2L-YTe3 by ML-r2SCAN+rVV10 (remark: this method failed a lab check) → work of separation 0.380 J m-2
Y3CuZn2 (P4/mmm) by ML-r²SCAN → predicted Eg 0.00 eV
tetragonal S2Si (I-42d, #122), (001)-oriented surface, from the bulk band edges by ML-HSE06 → ionisation energy 8.10 eV
Hf (P63/mmc), dilute Ga solute by ML-r²SCAN → solution enthalpy referenced to the pure solute element -0.61 eV
cubic NaCd13 intermetallic (Fm-3c, #226), (210)-oriented surface by an ML model of the study of adsorption in HSE06 (starting from r2SCAN's structures) → E_ads of CO (HSE06) -0.29 eV
amorphous Nb45Sb5Te39Se11 by ML-r2SCAN+rVV10 (remark: a learned potential made the glass) → mass per unit volume 6.40 g/cm3
hexagonal Ca2Mg2N4Ti (P6_3/mmc, #194) by ML-HSE06 → ε_inf 5.41
triclinic F27K5Pb3Pd3Th (P-1, #2) by ML-r²SCAN → B0 34.5 GPa
Pm-3m SrTiO3(100) with a P-6m2 TaN(10-10) overlayer by ML-r2SCAN+rVV10 with HSE06 band edges (remark: this method failed a lab check) → n-type Schottky barrier height 0.48 eV
P6_3/mmc WB2(0001) on a Pnma GeSe(100) substrate by ML-r2SCAN+rVV10 (remark: this method failed a lab check) → work of separation 2.70 J m-2
interface of AgNbO3 with Ba0.5Ca0.5SnO3 on K0.5Ag0.5NbO3(001) by an ML model of a dielectric-dependent hybrid with spin–orbit coupling (remark: this method failed a lab check) → ΔEv (AgNbO3 relative to Ba0.5Ca0.5SnO3) 1.42 eV
amorphous As28Ge21Ga5S35Te11 by ML-r2SCAN+D3 (remark: a learned potential made the glass) → predicted electronic band gap ignoring tail states 1.48 eV
2L-Nb3I8 by ML-r2SCAN+rVV10 (remark: this method failed a lab check) → work of separation 0.246 J m-2
a-SiO2/a-HfO2 heterostructure with a ternary oxide interlayer of 75 cation% Y and 25 cation% Rb by ML-r²SCAN (remark: a learned potential made the glass; this method failed a lab check; the HfO2 is largely crystalline) → threshold voltage shift -0.868 V
La2SiAt2 (C2) by ML-r2SCAN+rVV10 → effective mass of holes 1.60 m_e
tetragonal barium gallium arsenide Ba3GaAs3 (P4/mmm, #123), (110)-oriented surface by ML-r²SCAN → ionisation energy 2.87 eV
V11Sb4 (P42/mnm), (100) surface by ML-r²SCAN → Cl adsorption energy (r2SCAN) -2.77 eV
hexagonal strontium chromium sulfide Sr3CrS5 (P6_3/mcm, #193), (10-10)-oriented surface by ML-RPBE → *CH3 adsorption energy ΔE from RPBE 0.95 eV
PtSe2 monolayer/Cd(10-10) interface by ML-r2SCAN+rVV10 → unrelaxed W_sep 0.50 J m-2
TiIr3 on a SiGe(110) substrate by ML-r2SCAN with HSE06 band edges (remark: this method failed a lab check) → n-type Schottky barrier height 0.73 eV
monoclinic Cr3KO8Rb3Tl (P2/c, #13) by ML-r2SCAN0 → predicted Eg 3.78 eV
trigonal IMgO6Sc (P-31c, #163) by ML-r²SCAN → average lattice thermal conductivity κL at room temperature without isotope scattering (Boltzmann transport equation, r2SCAN) 6.7 W m-1 K-1
cubic Fe15Co5Ni3Pt9 intermetallic (F-43m, #216) by ML-r²SCAN → predicted Eg 0.00 eV
triclinic Cr2GeO5 (P-1, #2) by ML-HSE06 → ε_inf 4.21